Rough figures, taken from calculations and perturbed at random

With approximate DFT-HSE06, we obtain for In on Hf's site next to interstitial Li in monoclinic HfO2 (space group P21/c) (remark: some electrons of In_Hf–Li_i(-2) may be the host's own) a (0/-2) transition level above the valence band of 5.78 eV.